| crystal | space group | functional | formation energy [eV per atom] |
|---|---|---|---|
| Ca2Pd5Ga2 | P4/mmm | ML-r²SCAN | -0.7 |
| Al$_5$BeMg$_9$Nb$_4$LiSe$_{20}$ | P1 | ML-r²SCAN+rVV10 | -1.1 |
| intermetallic VCrTcAl | F$\bar{4}$3m | ML-r²SCAN | -0.4 |
| sodium cadmium fluoride (NaCd$_2$F$_5$) | Cmmm | ML-HSE06 | -2.4 |
| ZrRh3Ga2 | P-3m1 | ML-r²SCAN | -0.8 |
| In$_3$AgAs$_2$S$_2$ | P$\bar{4}$m2 | ML-HSE06 | -0.4 |
| ordered Al$_{1.5}$InGa$_{2.5}$Cu$_4$Au$_6$ | P4/mmm | ML-r²SCAN | -0.2 |
| calcium lanthanum iridium oxide (Ca$_2$LaIrO$_6$) | P2$_1$/c | ML-r²SCAN | -2.5 |
| W$_2$Y$_2$Si$_2$C | C2/m | ML-r²SCAN | -0.6 |
| scandium indium antimonide (ScIn$_7$Sb$_8$) | P3m1 | ML-r²SCAN+rVV10 | -0.2 |
| molybdenum manganese silicide (MoMn$_3$Si$_2$) | P6/mmm | ML-r²SCAN | -0.2 |
| intermetallic MgHfTiIn | P4/nmm | ML-r²SCAN | -0.2 |
| intermetallic Rh$_2$NiSn$_4$ | R$\bar{3}$m | ML-r²SCAN | -0.3 |
| Zr$_8$C$_4$N$_3$ | C2/m | ML-r²SCAN | -1.4 |
| magnesium aluminum molybdenum nitride (Mg$_3$AlMo$_4$N$_8$) | P6$_3$/mmc | ML-r²SCAN | -1.0 |
| Na6Hf2TiO9 | P21212 | ML-r²SCAN | -2.8 |